Estimates for ideal, clean interfaces

Zn(0001)/Al-terminated Ti2AlN(0001) was studied in surrogate r2SCAN+rVV10 (remark: this method has passed no lab check, and failed one on pairs that react), where its work of interfacial separation per unit area equals 1.56 J m-2. Within surrogate r2SCAN+rVV10, P63/mmc Hf(10-11) on Fm-3m KCl(100) (remark: this method failed a lab check: work of separation) is found to have an interface separation energy of 0.58 J m-2. CaS(100) (Fm-3m) deposited on Sr2Nb2O7(010) (Cmc21) was studied in surrogate r2SCAN+rVV10, where its interface separation energy equals 0.58 J m-2. TaC(100) (Fm-3m) deposited on Zr(10-11) (P63/mmc) was studied in surrogate r2SCAN+rVV10, where its interface separation energy equals 3.67 J m-2. Within surrogate r2SCAN+rVV10, I4/mmm Th2N2Te(102) on P63/mmc SrCuAs(0001) is found to have an interface separation energy of 1.19 J m-2. Fm-3m TaC(100) on P63/mmc Ti2InN(0001) was studied in surrogate r2SCAN+rVV10, where its interface separation energy equals 4 J m-2. Al(110) (Fm-3m) deposited on PtGe2(110) (Pnnm) was studied in surrogate r2SCAN+rVV10, where its interface separation energy equals 1.84 J m-2. Mg(0001) on LaScO3(100) (orthorhombic perovskite structure) was studied in surrogate r2SCAN+rVV10 (remark: this method failed a lab check: a work of adhesion's change between two substrates), where its work of interfacial separation per unit area equals 1.01 J m-2. I4/mcm Hf2Ge(112) on P63/mmc Dy(10-10) was studied in surrogate r2SCAN+rVV10, where its interface separation energy equals 2.79 J m-2. Within surrogate r2SCAN+rVV10, Pm-3m CuAu3(111) on R-3c Ga2O3(0001) (remark: this method failed a lab check: work of separation) is found to have an interface separation energy of 1.13 J m-2. TaIr3(100) (Pm-3m) deposited on Ir(110) (Fm-3m) was studied in surrogate r2SCAN+rVV10, where its interface separation energy equals 6.14 J m-2. Within surrogate r2SCAN+rVV10, Ta2AlC(0001) (P63/mmc) deposited on NdZn(100) (Pm-3m) is found to have an interface separation energy of 3.59 J m-2. LaB6(111) (Pm-3m) deposited on Ac(111) (Fm-3m) was studied in surrogate r2SCAN+rVV10, where its interface separation energy equals 1.78 J m-2. Within surrogate r2SCAN+rVV10, Mo2B(211) (I4/mcm) deposited on Sn(110) (I41/amd) is found to have an interface separation energy of 2.68 J m-2. Ti3Al(10-10) (P63/mmc) deposited on Pr(0001) (P63/mmc) was studied in surrogate r2SCAN+rVV10, where its interface separation energy equals 2.69 J m-2. Within surrogate r2SCAN+rVV10, YSi(001) (Cmcm) deposited on Sr3Sn2O7(100) (Cmcm) (remark: this method failed a lab check: work of separation) is found to have an interface separation energy of 1.26 J m-2. Within surrogate r2SCAN+rVV10, V2GaC(0001) (P63/mmc) deposited on Pt(111) (Fm-3m) is found to have an interface separation energy of 7.25 J m-2. Within surrogate r2SCAN+rVV10, SiTe2(0001) (P-3m1) deposited on ZnWO4(110) (P2/c) (remark: this method failed a lab check: work of separation) is found to have an interface separation energy of 0.37 J m-2. Pnma IrGe(001) on Ibam Na3AgO2(001) was studied in surrogate r2SCAN+rVV10 (remark: this method failed a lab check: work of separation), where its interface separation energy equals 0.97 J m-2. Within surrogate r2SCAN+rVV10, RuGa2(001) (Fddd) deposited on LaCuOS(102) (P4/nmm) is found to have an interface separation energy of 1.24 J m-2. P6/mmm HfB2(10-11) on I4/mmm WSi2(101) was studied in surrogate r2SCAN+rVV10, where its interface separation energy equals 4.61 J m-2. Within surrogate r2SCAN+rVV10, ScNi2(100) (Fd-3m) deposited on MgWO4(010) (P2/c) (remark: this method failed a lab check: work of separation) is found to have an interface separation energy of 1.75 J m-2. CoAl(111) (Pm-3m) deposited on Nb5Se4(100) (I4/m) was studied in surrogate r2SCAN+rVV10, where its interface separation energy equals 2.28 J m-2. Within surrogate r2SCAN+rVV10, Cmce CoGe2(111) on Pm-3m HoTl(100) is found to have an interface separation energy of 3.1 J m-2.